# Approximate values from a learned model (not first-principles results)

ML-r2SCAN+rVV10 with HSE06 band edges gives the CeO2 (111)/RbSmS2 (0001) heterojunction, lattice match 2 (remark: 4f levels left out) a barrier height for holes going from the film to the substrate of -2.45 eV.
ML-r2SCAN+U gives Y2Ni2Ag3P3O17 (P-1, no. 2) an electron effective mass of 5.1 m0.
ML-r2SCAN+rVV10 predicts that C4H3CuI2N2 (100) (P21/c, no. 14) has a surface energy of 0.15 J/m2.
ML-DFT (r2SCAN) predicts that In2GaS4 (Fd-3m) has a predicted E_gap of 0.00 eV.
an ML model of the study of adsorption in HSE06+D4 (starting from r2SCAN's structures) gives a (001)-oriented surface of Y2S3 (yttrium sesquisulfide) (C2/m, no. 12) a ΔE_ads(CO) at the HSE06-D4 level of -0.53 eV.
ML-r2SCAN+rVV10 predicts that amorphous hafnium lanthanum aluminum oxide (La/(Hf+La+Al) = 0.16, Al/(Hf+La+Al) = 0.12) (remark: a learned potential made the glass) has a mass density of 8.31 g/cc.
ML-hybrid DFT (HSE06) predicts that TeZn2F2 (Cc, no. 9) has an ε_inf of 4.47.
ML-DFT (r2SCAN) gives BaMg2Si2O7 (Cmcm, no. 63) a shear elastic modulus of 34.9 GPa.
ML-r2SCAN with HSE06 band edges gives Sr on Ag's site in Ag3AuSe2 (I4132) (in the growth that favours it most) (remark: further charges may be stable) an energy of defect formation with the Fermi level at the gap centre of 0.93 eV.
ML-r2SCAN+rVV10 with HSE06 band edges predicts that monolayer PtS2 on TiTe2 (remark: this method failed a lab check) has an n-type Schottky barrier height of 0.79 eV.
ML-DFT (r2SCAN) gives the RuGa/ZnO (10-10) metal-semiconductor junction an interfacial energy per unit area (γ_int) of 1.27 J/m2.
ML-DFT (r2SCAN) predicts that Ba2Au3Zn (I4mm, no. 107) has a bulk resistivity at room temperature of 44.9 micro-ohm cm.